Within ML-r2SCAN meta-GGA, monoclinic InTa(PO4)2(SO4) (Cc, #9) (remark: without LO-TO splitting) is found to have a top optical phonon of 1341 cm-1. Within ML-r2SCAN+rVV10, a (210)-oriented tetragonal PdPtAl2 surface (P4/mmm, #123) is found to have a surface energy of 1.8 J/m2. Within an ML model of a dielectric-dependent hybrid with spin–orbit coupling, the Sr0.5Pb0.5TiO3/YGa0.5In0.5O3 heterojunction (substrate: PbHf0.5Ti0.5O3(001)) (remark: this method failed a lab check) is found to have a hole barrier from the first layer into the second of 1.1 eV. melt-quenched amorphous Zr20.6Ti5.7Ta3.7Al3.3O66.7 was studied in ML-r2SCAN+rVV10 (remark: a learned potential made the glass), where its formation energy equals -3.5 eV/atom. Within ML-r2SCAN meta-GGA, MgRhPt3 (Cmcm) is found to have a plasma frequency of 4.0 eV. Within ML-r2SCAN meta-GGA, orthorhombic La2Rh2Ag (Immm, #71) is found to have a plasma frequency of 3.6 eV. Within ML-r2SCAN meta-GGA, melt-quenched amorphous Sc–Si–La–O–N (15.9 at.% Sc, 13.9 at.% Si, 11 at.% La, 41.5 at.% O and 17.8 at.% N) (remark: a learned potential made the glass) is found to have a formation energy of -2.8 eV/atom. orthorhombic Ge3I4Br2 (Fdd2, #43) was studied in ML-r2SCAN+rVV10, where its mean electron mass equals 0.5 m_e.